Properties predicted by machine learning for known or invented materials.

When a (3 1 1) slab of PtGe2 (space group Fddd, No. 70) is calculated with ML-RPBE, the adsorption energy of HCOO by RPBE is -0.9 eV.
When a (0 0 1) slab of Sc21Ni3Pd4S20 (space group Cm, No. 8) is calculated with ML-RPBE, the adsorption energy of H by RPBE is -0.2 eV.
When a (1 1 0) slab of BaV4S11 (space group Cmc2_1, No. 36) is calculated with ML-r2SCAN+U, the ionization energy is 5.6 eV.
When K4Na6Ga2Ag2As5P (space group P-1, No. 2) is calculated with ML-r2SCAN, the hole mass is 1.3 m_e.
We ran an ML model of the study of adsorption in HSE06+D4 (starting from r2SCAN's structures) on a (1 0 -1) slab of Nb4GaPt4S10O2 (space group P-1, No. 2) and found that its adsorption energy of H by HSE06+D4 is -0.7 eV.
We ran ML-r2SCAN+rVV10 on C5H11Cl3GaN (space group P-1) and found that its hole mass is 8 m_e.
We ran ML-r2SCAN on PaMn3V2Bi2O14 (space group Pc, No. 7) and found that its electronic permittivity is 6.1.
When a GaAs (110) (F-43m)/ZnAs2 (100) (P2_1/c) junction is calculated with ML-r2SCAN+rVV10 with HSE06 band edges, the valence offset (film less substrate) is -0.2 eV.
We ran ML-r2SCAN on Hf4V5Al (space group Pmm2, No. 25) and found that its plasma frequency is 1.8 eV.
We ran ML-r2SCAN, quasi-harmonic to first order on Sn4C (space group P2_1/m, No. 11) and found that its mean linear thermal expansion at 300 K by r2SCAN is 9 10⁻⁶/K.
When ThOSe (space group P2_13, No. 198) (at 300 K) is calculated with ML-r2SCAN, the isotopically pure lattice thermal conductivity is 6 W/(m K).
When Fe6Ag5Al (space group Immm, No. 71) is calculated with ML-r2SCAN, the estimated band gap is 0.0 eV.
When Ba8ZnHg3P8 (space group Ibam, No. 72) is calculated with ML-r2SCAN, the shear modulus is 23 GPa.
When interstitial Bi in K11Bi5O12 (space group Cm) is calculated with ML-DD-RSH-CAM (remark: further charges may be stable), the transition level above valence band (+1/0) is 2.1 eV.
When La on the Ta site (La_Ta) in LaTaO4 (space group C2/c, No. 15) is calculated with ML-HSE06 (remark: further charges may be stable), the transition level above valence band (0/-1) is 1.1 eV.
We ran ML-r2SCAN with HSE06 band edges on the GaSb (001)–Au3Cu interface (remark: this method failed a lab check) and found that its electron barrier is 0.4 eV.
We ran ML-r2SCAN on Al3Se (space group Cmcm, No. 63) and found that its bulk modulus is 61 GPa.
When the Rh (111)/LaPO4 (001) (monazite structure) interface is calculated with ML-r2SCAN+rVV10 with HSE06 band edges, the electron barrier is 3.7 eV.
We ran ML-HSE06 on LaMn2SiPt (space group Aea2, No. 41) and found that its estimated band gap is 0.0 eV.
When Sn on the Mg site (Sn_Mg) in Cu2MgSnS4 (space group Pmn2_1, No. 31) is calculated with ML-HSE06 (remark: further charges may be stable), the transition level above valence band (+1/0) is 0.7 eV.
When calcium in hexagonal close-packed cobalt at 900 K is calculated with ML-r2SCAN, the free energy of segregation to grain boundaries is -1.3 eV.
We ran ML-r2SCAN+U on BiMn2O2(AsO4) (space group Pnma, No. 62) and found that its hole mass is 4 m_e.
When Ca4NiPt4Si7O28 (space group P1, No. 1) is calculated with ML-r2SCAN, the estimated band gap is 0.1 eV.
We ran ML-r2SCAN+rVV10 on Ti2SbSe2 (space group R-3m, No. 166) and found that its bulk modulus is 44 GPa.
We ran ML-r2SCAN on a-Al0.55Sr0.28Si0.17O1.445 (remark: a learned potential made the glass) and found that its formation energy is -3.2 eV/atom.
When the dilute limit of Fe doping in Hf (space group P6_3/mmc, No. 194) is calculated with ML-r2SCAN, the heat of solution from its element is 1.1 eV.
When a-Ta0.62Hf0.28Zr0.1O2.31 is calculated with ML-r2SCAN with HSE06's shift (remark: a learned potential made the glass; this method failed a lab check), the estimated Tauc gap is 4.8 eV.
When a neutral O-site vacancy (V_O) in NaZrSBrO8 (space group R3, No. 146) (O-rich) is calculated with ML-r2SCAN+rVV10, the defect formation energy is 1.8 eV.
When a (3 1 0) slab of Zr3SnO8 (space group P4/mbm, No. 127) (from the bulk band edges) is calculated with ML-r2SCAN, the ionization energy is 7.3 eV.
We ran ML-r2SCAN on the largely disordered CoBa–Al2O3 interface, with 2 interfacial O atoms per nm² (remark: a learned potential made the glass; this method failed a lab check) and found that its effective work function is 3.0 eV.
When SrCd2O3 (space group Cmcm) is calculated with ML-HSE06, the energy of formation is -1.6 eV/atom.
When a Pb3O4 (110) (Pbam)/KBr (100) (Fm-3m) junction is calculated with ML-r2SCAN+rVV10 with HSE06 band edges, the valence offset (film less substrate) is 1.1 eV.